Formula	Method	Remark	Conduction band discontinuity ΔE_c (positive if higher in GaAs) [eV]
AlxGa1−xAs (x = 0.625)/GaAs heterojunction, coherently strained to (110)-oriented Ge0.96875Sn0.03125	ML-HSE06 + SOC	this method failed a lab check	-0.38